Learned estimates of DFT results:

## lutetium copper oxide Lu$_3$CuO$_6$ (space group No. 2)
ML-r2SCAN results
static dielectric constant: 16.3

## P$_2$O$_3$(OH)$_2$ (space group No. 12)
ML-r2SCAN+U+rVV10 and HSE06 results
static dielectric constant: 4.69

## Cu$_2$HgSiTe$_2$Se$_2$ (space group No. 5)
ML-r2SCAN results
static dielectric constant: 16.8

## CrTiO3 (space group Cc)
ML-PBEsol+U results
static dielectric constant: 21.0

## lithium lutetium telluride LiLuTe$_2$ (space group No. 164)
ML-r2SCAN and r2SCAN+rVV10 results
static dielectric constant: 17.5

## langasite-type Sr$_3$Al$_3$TaSi$_2$O$_{14}$
ML-r2SCAN+U and HSE06 results
static dielectric constant: 10.7

## NaNiAgO6 (space group P312)
ML-r2SCAN results
static dielectric constant: 10.7

## Li4Al3Ge3O12Cl (space group P-43n)
ML-r2SCAN results
static dielectric constant: 5.21

## GeSb$_2$Te$_5$As$_2$Se$_2$ (space group No. 88)
ML-r2SCAN and HSE06 results
static dielectric constant: 70

## Ra5Ag10HfGe4S20 (space group I222)
ML-r2SCAN results
static dielectric constant: 12.1

## ZnRuSbO6 (space group P42nm)
ML-r2SCANh results
static dielectric constant: 18.4

## copper cobalt fluoride Cu$_2$CoF$_6$ (space group No. 12)
ML-r2SCAN+U and HSE06 results
static dielectric constant: 6.19

## SiB4CP4 (space group R3m)
ML-r2SCANh results
static dielectric constant: 9.0

## sodium scandium aluminum sulfide Na2ScAlS4 (space group C2, monoclinic)
ML-r2SCAN results
static dielectric constant: 14.0

## Ac2Zr2TaSbO12 (space group P2)
ML-PBE0 results
static dielectric constant: 18.6

## sodium mercury sulfide Na$_2$HgS$_2$ (space group No. 67)
ML-r2SCAN results
static dielectric constant: 7.8

## Ni(AgO)$_2$(AsO$_4$)$_2$·4H$_2$O (space group No. 87)
ML-r2SCAN+U and HSE06 results
static dielectric constant: 6.9

## rubidium vanadium bromide Rb$_3$V$_2$Br$_9$ (space group No. 194)
ML-r2SCAN+U+rVV10 and HSE06 results
static dielectric constant: 7.0

## strontium lutetium oxide Sr$_3$Lu$_4$O$_9$ (space group No. 6)
ML-r2SCAN results
static dielectric constant: 18.5

## europium bromide EuBr$_2$ (space group No. 62)
ML-r2SCAN+rVV10 and PBEsol+U results
static dielectric constant: 8.8

## gallium molybdenum oxide GaMoO$_4$ (space group No. 109)
ML-r2SCAN and HSE06 results
static dielectric constant: 29.0

## bismuth tungsten oxide Bi$_2$WO$_6$ (space group No. 136)
ML-r2SCAN results
static dielectric constant: 96

## ordered Cs$_{2.625}$Rb$_{0.375}$PrO$_4$ (space group No. 2)
ML-r2SCAN+U and HSE06 results
static dielectric constant: 13.1

## Cs2MnSnSe4 (space group Fddd)
ML-r2SCAN+rVV10, with PBEsol+U's ε∞ results
static dielectric constant: 8.3

## zirconium molybdenum oxide Zr$_4$MoO$_{12}$ (space group No. 20)
ML-r2SCAN results
static dielectric constant: 26.8

## lithium zinc indium fluoride Li$_2$ZnInF$_5$ (space group No. 91)
ML-r2SCANh results
static dielectric constant: 17.6

## Ra$_3$GeBO$_6$ (space group No. 166)
ML-r2SCAN results
static dielectric constant: 17.4

## rubidium sulfide RbS$_3$ (space group No. 5)
ML-r2SCAN and r2SCAN+rVV10 results
static dielectric constant: 6.32

## radium zirconium oxide Ra$_4$ZrO$_6$ (space group No. 167)
ML-r2SCAN results
static dielectric constant: 28.6

## neodymium rhenium oxide NdReO$_5$ (space group No. 20)
ML-PBE0 results
static dielectric constant: 8.0

## NaLa4CoO8 (space group Cmmm)
ML-r2SCAN+U and HSE06 results
static dielectric constant: 32.6

## SrYLiTe$_2$Se (space group No. 63)
ML-r2SCAN and r2SCAN+rVV10 results
static dielectric constant: 14.3